- (110) orthorhombic Co₇Zn₃ surface (space group Cmcm, orthorhombic): ML-DFT-r2SCAN surface energy 1.9 J/m²
- tetragonal GdSnO (space group P4/nmm, tetragonal): ML-DFT-HSE06 estimated band gap 0.0 eV
- cubic Sr₃La₂P₁₅Ir₁₅ (space group Pm-3n, cubic): ML-DFT-r2SCAN energy of formation -0.9 eV per atom
- bilayer Cr2PTe2: ML-r2SCAN+rVV10 (remark: this method failed a lab check) work of separation 0.36 J/m²
- amorphous Mg68As28Cu4 oxide: an ML model of a learned potential density 3.4 g/cm³
- orthorhombic S₃GeAs₆ (space group Pnn2, orthorhombic): ML-DFT-HSE06 estimated band gap 1.8 eV
- monoclinic InAl₂Sb₃ (space group Cc, monoclinic), neutral In monovacancy (V_In), In-rich regime: ML-DFT-r2SCAN defect formation energy 3.0 eV
- (001) monoclinic BaO₂S surface (space group P2₁, monoclinic): ML-DFT-r2SCAN surface energy 0.4 J/m²
- Pt14CuGe (space group Cmmm): ML-DFT-r2SCAN resistivity at 300 K 24 μΩ cm
- (100) tetragonal Tl₄HgPdSe₄ surface (space group I-4, tetragonal): an ML model of the study of adsorption in HSE06+D4 (starting from r2SCAN's structures) adsorption energy of CO by HSE06+D4 -0.4 eV
- amorphous SiAlOxNy (Si:Al = 91:9, O:N = 74:26): ML-DFT-HSE06 (remark: a learned potential made the glass) estimated gap with tail states 4.9 eV
- orthorhombic RbAgUSe₃ (space group Cmcm, orthorhombic): ML-r2SCAN and r2SCAN+rVV10 electronic permittivity 6.4
- amorphous Ti61C26Zr11W2: ML-DFT-r2SCAN (remark: a learned potential made the glass) density 5.3 g/cm³
- Cd7MgSe8 (space group F-43m): ML-DD-r2SCANH with spin-orbit coupling estimated band gap 2.1 eV
- amorphous SiBOxNy (Si:B = 51:49, O:N = 50:50): ML-r2SCAN+rVV10 (remark: a learned potential made the glass) density 2.3 g/cm³
- Ag(111) coating on LiF(001): ML-r2SCAN+rVV10 with HSE06 band edges electron barrier 6.3 eV
- Pm-3m NiAl(110) deposited on Fm-3m Li₃Sb(111), fit 2: ML-r2SCAN+rVV10 with HSE06 band edges (remark: this method failed a lab check) electron barrier 0.7 eV
- monoclinic V₂HgSiSe₂S₂ (space group C2, monoclinic), H interstitial (Hᵢ): an ML model of the study of a defect (r2SCAN, against HSE06's band edges) (remark: further charges may be stable) defect's formation energy in mid-gap, under the growth that favours it 1.1 eV
- YSn3 on 4H-SiC(000-1): ML-r2SCAN with HSE06 band edges (remark: this method failed a lab check) electron barrier 2.3 eV
- monoclinic La₂PbHfO₆ (space group P2₁/c, monoclinic), Hf on the Pb site (Hf_Pb): ML-DFT-HSE06 (remark: further charges may be stable) transition level above valence band (+1/0) 3.5 eV
- BaAgAs (space group P63/mmc), Ag and As on each other's sites, charge: 0: ML-r2SCAN+rVV10 energy to exchange two nearby atoms 2.2 eV
- SrSn2P2 (space group P42mc), P vacancy, in the growth that favours it most: ML-r2SCAN with HSE06 band edges (remark: further charges may be stable) formation energy with Fermi level in mid gap 1.4 eV
- interface of GaAs₀.₈₇₅Sb₀.₁₂₅ with Si₀.₂₁₈₇₅Ge₀.₇₈₁₂₅, coherently strained to (001)-oriented Si₀.₅Ge₀.₅: ML-HSE06 + SOC (remark: this method failed a lab check) electron barrier from the first layer into the second 0.0 eV
- amorphous Al₀.₆₉Nb₀.₃₁O₁.₈₁: ML-r2SCAN+rVV10 (remark: a learned potential made the glass) Young's modulus 130 GPa
- P4₂/ncm AuI(001)/I4/mmm Cs₂HgO₂(001) heterojunction, fit 2: ML-r2SCAN+rVV10 with HSE06 band edges valence offset (film less substrate) -0.6 eV
- Y7Sc (space group Fm-3m): ML-DFT-r2SCAN energy of formation 0.1 eV per atom
- (001) orthorhombic Ni₃InBi surface (space group Pnma, orthorhombic): an ML model of the study of adsorption in HSE06+D4 (starting from r2SCAN's structures) adsorption energy of H by HSE06+D4 -0.7 eV
- monoclinic K₂Tl₃InCl₆ (space group C2/m, monoclinic): ML-r2SCAN+rVV10 mean electron mass 0.5 electron masses
- amorphous Si₀.₈₅Mg₀.₁Al₀.₀₅O₁.₈₇₅: ML-DFT-r2SCAN (remark: a learned potential made the glass) formation energy -2.9 eV/atom
- rhombohedral Sb₂Te₂S (space group R-3m, rhombohedral), Sb monovacancy (V_Sb): ML-r2SCAN+rVV10 with HSE06 band edges (remark: further charges may be stable) transition level above valence band (0/-1) 0.0 eV
- monoclinic Ba₄(TeO₃)Cl₆·H₂O (space group P2₁/m, monoclinic), (Cl_O + O_Cl) defect complex, charge: 0: ML-r2SCAN+rVV10 energy to exchange two nearby atoms 2.9 eV
- orthorhombic Sr₃Th₃VAsO₁₄ (space group P2₁2₁2₁, orthorhombic): ML-DFT-r2SCAN static permittivity 19